Surrogate-model predictions

{"formula": "NbIr3 (111)/Ti3Al (0001) interface", "xc": "ML-predicted r²SCAN+rVV10", "work of separation [J/m²]": 5.82}
{"formula": "Fm-3m ZrN(100) on I-42d CdSnAs2(100)", "xc": "ML-predicted r²SCAN+rVV10", "remark": "this method failed a lab check: work of separation", "work of separation [J/m²]": 1.05}
{"formula": "HfC (100)/PtSn2 (111) interface", "xc": "ML-predicted r²SCAN+rVV10", "work of separation [J/m²]": 1.08}
{"formula": "Hf5Te4 (100)/Gd3BiO3 (20-1) interface", "xc": "ML-predicted r²SCAN+rVV10", "remark": "this method failed a lab check: work of separation", "work of separation [J/m²]": 1.58}
{"formula": "Fe3C (110)/RuGa2 (001) interface", "xc": "ML-predicted r²SCAN+rVV10", "remark": "this method failed a lab check: work of separation", "work of separation [J/m²]": 3.45}
{"formula": "P63/mmc VP(10-10) on P6/mmm LaCu2(10-10)", "xc": "ML-predicted r²SCAN+rVV10", "work of separation [J/m²]": 2.66}
{"formula": "Ti (0001)/HfN (110) interface", "xc": "ML-predicted r²SCAN+rVV10", "remark": "this method has passed no lab check, and failed one on pairs that react", "work of separation [J/m²]": 4.56}
{"formula": "Pt (001)/C49-structured TiSi2 (111) interface", "xc": "ML-predicted r²SCAN+rVV10", "remark": "this method has passed no lab check, and failed one on pairs that react", "work of separation [J/m²]": 4.58}
{"formula": "ScB2 (0001)/TiSi (001) interface", "xc": "ML-predicted r²SCAN+rVV10", "work of separation [J/m²]": 3.79}
{"formula": "YbIn (110)/ZrSi2 (010) interface", "xc": "ML-predicted r²SCAN+rVV10", "work of separation [J/m²]": 2.37}
{"formula": "ErMg (110)/Au (111) interface", "xc": "ML-predicted r²SCAN+rVV10", "work of separation [J/m²]": 3.19}
{"formula": "Ag (100)/PbClF (001) interface", "xc": "ML-predicted r²SCAN+rVV10", "remark": "this method failed a lab check: work of separation", "work of separation [J/m²]": 0.46}
{"formula": "GaP (100)/MgAl2O4 (100) interface", "xc": "ML-predicted r²SCAN+rVV10", "work of separation [J/m²]": 2.53}
{"formula": "PrScO3 (101)/Sb2S3 (100) interface", "xc": "ML-predicted r²SCAN+rVV10", "work of separation [J/m²]": 0.69}
{"formula": "Co2Si (100)/Ca2Ge (100) interface", "xc": "ML-predicted r²SCAN+rVV10", "remark": "this method failed a lab check: work of separation", "work of separation [J/m²]": 2.2}
{"formula": "W5Si3 (100)/CdO (100) interface", "xc": "ML-predicted r²SCAN+rVV10", "remark": "this method failed a lab check: work of separation", "work of separation [J/m²]": 2.48}
{"formula": "NiAl(110) on BaWO4(001) (scheelite structure)", "xc": "ML-predicted r²SCAN+rVV10", "remark": "this method failed a lab check: a work of adhesion's change between two substrates", "work of separation [J/m²]": 0.58}
{"formula": "NbPd3 (001)/Li2Te (111) interface", "xc": "ML-predicted r²SCAN+rVV10", "remark": "this method failed a lab check: work of separation", "work of separation [J/m²]": 1.19}
{"formula": "AlB2-type YSi2 (11-20)/Zn3Mo2O9 (001) interface", "xc": "ML-predicted r²SCAN+rVV10", "remark": "this method failed a lab check: work of separation", "work of separation [J/m²]": 1.04}
{"formula": "Pm-3m NdHg(111) on P42/mnm RuO2(110)", "xc": "ML-predicted r²SCAN+rVV10", "work of separation [J/m²]": 4.01}
{"formula": "P63/mmc TiSe(10-10) on Cmcm SrSn(010)", "xc": "ML-predicted r²SCAN+rVV10", "work of separation [J/m²]": 0.6}
{"formula": "Ti2O3 (0001)/Pt (111) interface", "xc": "ML-predicted r²SCAN+rVV10", "work of separation [J/m²]": 3.49}
{"formula": "NbSe2 (0001)/SrO2 (001) interface", "xc": "ML-predicted r²SCAN+rVV10", "remark": "this method failed a lab check: work of separation", "work of separation [J/m²]": 0.4}
{"formula": "SrTl (110)/ThRh3 (111) interface", "xc": "ML-predicted r²SCAN+rVV10", "work of separation [J/m²]": 2.24}
{"formula": "Ti2GaC (0001)/YPt2 (110) interface", "xc": "ML-predicted r²SCAN+rVV10", "work of separation [J/m²]": 4.38}
{"formula": "ZrSi (010)/Ba2Bi2O5 (100) interface", "xc": "ML-predicted r²SCAN+rVV10", "remark": "this method failed a lab check: work of separation", "work of separation [J/m²]": 1.06}
{"formula": "P63/mmc Cd(0001) on Fm-3m VH2(111)", "xc": "ML-predicted r²SCAN+rVV10", "work of separation [J/m²]": 1.34}
{"formula": "YIr2 (110)/Si (100) interface", "xc": "ML-predicted r²SCAN+rVV10", "remark": "this method failed a lab check: work of separation", "work of separation [J/m²]": 4.13}
{"formula": "LaSn3 (111)/ZrTe2 (0001) interface", "xc": "ML-predicted r²SCAN+rVV10", "work of separation [J/m²]": 0.65}
{"formula": "NbAs (103)/Pt (100) interface", "xc": "ML-predicted r²SCAN+rVV10", "work of separation [J/m²]": 3.55}
{"formula": "P63/mmc Ti(10-10) on Pmn21 Cu2ZnSiS4(010)", "xc": "ML-predicted r²SCAN+rVV10", "remark": "this method failed a lab check: work of separation", "work of separation [J/m²]": 2.18}
{"formula": "TaO2 (100)/Ni2In3 (0001) interface", "xc": "ML-predicted r²SCAN+rVV10", "work of separation [J/m²]": 0.68}